Predictions of a model fitted to DFT for known or invented materials (not calculations):

When a (1 1 1)-oriented tetragonal Pt9 Zr7 surface (space group I4/mmm) is calculated with ML-DFT-r2SCAN, the work function φ is 3.94 eV.
When a (2 0 1)-oriented tetragonal Ga1 Rh1 Ti2 surface (space group P4_2/mnm) is calculated with ML-r²SCAN+rVV10, the work function φ is 4.17 eV.
When MgPtIn (space group P63/mmc) is calculated with ML-DFT-r2SCAN, the K0 is 106 GPa.
When MnIrCuZn (space group Pmmm) is calculated with ML-DFT-r2SCAN, the shear modulus is 74 GPa.